- H-terminated diamond (001)/AuIn₂ interface: ML-r2SCAN with HSE06 band edges (remark: this method failed a lab check) electron barrier height 4.91 eV
- MnN2Br2 (C2/m): ML-r2SCAN εs 6.15
- NaZr₂MnO₆ (C2/c, monoclinic), at T = 300 K: ML-r2SCAN+U isotopically pure lattice thermal conductivity 4.0 W m-1 K-1
- Cu4OSe (Cmc21): ML-r2SCAN+rVV10 ΔHf -0.28 eV/atom
- LaGdTi₆O₁₄ (Pmn2₁, orthorhombic): ML-r2SCAN+U ΔHf -3.45 eV/atom
- MgN₂ (P2₁/c, monoclinic), (0 0 1) slab, from the bulk band edges: ML-HSE06 E_vac − E_VBM 5.08 eV
- Mg₂ZnSiAg₂Te₆ (P2₁, monoclinic): ML-optB88-vdW estimated bandgap energy 1.11 eV
- P-3m1 Ta2C(01-11) on Fm-3m BaS(100): ML-r2SCAN+rVV10 (remark: this method failed a lab check) work of separation 1.03 J/m2
- strontium nitride (C2/m, monoclinic): ML-r2SCAN ε∞ 6.49
- Ba₂Bi₂W₃Se₅S₁₂ (Cm, monoclinic): ML-HSE06 ε∞ 6.97
- P4̄m2 HgCdTe₂ (100) [zincblende (110)] grown on F4̄3m cadmium selenide (100): ML-r2SCAN+rVV10 with HSE06 band edges valence-band edge of HgCdTe₂ above that of CdSe 0.78 eV
- crystalline Ir3TaN4 on amorphous ZrO2: ML-r2SCAN (remark: a learned potential made the glass) W_sep (unrelaxed) 2.00 J/m2